# Machine-learning estimates for known or invented materials

ordered Hg₀.₅Mg₀.₅Te in I-42d, Hg–Mg exchange defect, charge: 0 | ML-r2SCAN+rVV10 | formation energy of a pair of neighbouring anti-site defects 0.1 eV
GeUS₃ in Pnma, Ge–U exchange defect, charge: 0 | ML-DFT-r2SCAN | formation energy of a pair of neighbouring anti-site defects 1.8 eV
Cu3Ga3Ag4Se2 in C2, Cu and Ga on each other's sites, charge: 0 | ML-r2SCAN+rVV10 | formation energy of a pair of neighbouring anti-site defects 0.4 eV
NbMo₂B₄ in Immm, Mo–Nb exchange defect, charge: 0 | ML-DFT-r2SCAN | formation energy of a pair of neighbouring anti-site defects 0.1 eV
Ca3Ni12Sn in P4/mmm, Ca and Sn on each other's sites, charge: 0 | ML-DFT-r2SCAN | formation energy of a pair of neighbouring anti-site defects 0.8 eV
In6WO12 in R-3, In and W on each other's sites, charge: 0 | ML-DFT-r2SCAN | formation energy of a pair of neighbouring anti-site defects 1.5 eV
Y6GaGe12Pt3 in P4/mmm, Pt and Y on each other's sites, charge: 0 | ML-DFT-r2SCAN | formation energy of a pair of neighbouring anti-site defects 2.7 eV
Mn3Rh20B6 in Fm-3m, Rh and Mn on each other's sites, charge: 0 | ML-DFT-r2SCAN | formation energy of a pair of neighbouring anti-site defects 0.6 eV
CaBe₂Ge₂ in P4/nmm, Be–Ca exchange defect, charge: 0 | ML-DFT-r2SCAN | formation energy of a pair of neighbouring anti-site defects 3.6 eV
InPd₂ in Fd-3m, Pd–In exchange defect, charge: 0 | ML-DFT-r2SCAN | formation energy of a pair of neighbouring anti-site defects 1.6 eV
CuHgCdInTe₄ in I-4, In–Te exchange defect, charge: 0 | ML-r2SCAN+rVV10 | formation energy of a pair of neighbouring anti-site defects 2.7 eV
Ba₂BiTa₃O₁₁ in Immm, Bi–Ba exchange defect, charge: 0 | ML-DFT-r2SCAN | formation energy of a pair of neighbouring anti-site defects 1.1 eV
B₉H₁₇NO₆ in P2₁, N–O exchange defect, charge: 0 | ML-r2SCAN+rVV10 | formation energy of a pair of neighbouring anti-site defects 0.9 eV
ordered Sc₀.₁₂₅Ga₀.₈₇₅N in Cm, Ga–Sc exchange defect, charge: 0 | ML-DFT-r2SCAN | formation energy of a pair of neighbouring anti-site defects -0.5 eV
Y3LaO6 in R-3, La and Y on each other's sites, charge: 0 | ML-DFT-r2SCAN | formation energy of a pair of neighbouring anti-site defects 0.1 eV
PuSe5 in Cmcm, Se and Pu on each other's sites, charge: 0 | ML-r2SCAN+rVV10 | formation energy of a pair of neighbouring anti-site defects 2.2 eV
SrBaSi in Pnma, Ba–Sr exchange defect, charge: 0 | ML-DFT-r2SCAN | formation energy of a pair of neighbouring anti-site defects 0.2 eV
Sc₂HfN₂ in Immm, Sc–Hf exchange defect, charge: 0 | ML-DFT-r2SCAN | formation energy of a pair of neighbouring anti-site defects 0.1 eV
Ca₂Pd₂In in P4/mbm, In–Pd exchange defect, charge: 0 | ML-DFT-r2SCAN | formation energy of a pair of neighbouring anti-site defects 1.1 eV
Gd₄Ta₂O₁₁ in P-1, Gd–Ta exchange defect, charge: 0 | ML-DFT-r2SCAN | formation energy of a pair of neighbouring anti-site defects 2.0 eV
Tl₇Cu₃₆Te₂₂ in Fm-3m, Cu–Tl exchange defect, charge: 0 | ML-r2SCAN+rVV10 | formation energy of a pair of neighbouring anti-site defects 1.8 eV
Rb₂GdYTe₄ in P2₁/c, Rb–Te exchange defect, charge: 0 | ML-r2SCAN+rVV10 | formation energy of a pair of neighbouring anti-site defects 4.6 eV
Cd₂ZnTe₂Se in Imm2, Zn–Cd exchange defect, charge: 0 | ML-DFT-r2SCAN | formation energy of a pair of neighbouring anti-site defects 0.0 eV
Ti₂Zn in I4/mmm, Zn–Ti exchange defect, charge: 0 | ML-DFT-r2SCAN | formation energy of a pair of neighbouring anti-site defects 1.0 eV
BiIn₂Te₄ in I4/m, In–Bi exchange defect, charge: 0 | ML-DFT-r2SCAN | formation energy of a pair of neighbouring anti-site defects 0.7 eV
ordered Hf₀.₇₅Zr₀.₂₅S₂ in P1, Hf–Zr exchange defect, charge: 0 | ML-DFT-r2SCAN | formation energy of a pair of neighbouring anti-site defects -0.1 eV
Ni₂SiO₄ in Imma, Si–Ni exchange defect, charge: 0 | ML-r2SCAN+U | formation energy of a pair of neighbouring anti-site defects 4.0 eV
K₂GeSe₃ in P2₁/c, Se–Ge exchange defect, charge: 0 | ML-DFT-r2SCAN | formation energy of a pair of neighbouring anti-site defects 2.9 eV
YMg₅Rh₂ in Immm, Y–Rh exchange defect, charge: 0 | ML-DFT-r2SCAN | formation energy of a pair of neighbouring anti-site defects 2.7 eV
Gd2WO6 in P212121, Gd and W on each other's sites, charge: 0 | ML-DFT-r2SCAN | formation energy of a pair of neighbouring anti-site defects 3.1 eV
Y₂NiAu in P4/mmm, Au–Ni exchange defect, charge: 0 | ML-DFT-r2SCAN | formation energy of a pair of neighbouring anti-site defects 0.2 eV
Zr₃AlC in Cmcm, Al–Zr exchange defect, charge: 0 | ML-DFT-r2SCAN | formation energy of a pair of neighbouring anti-site defects 3.0 eV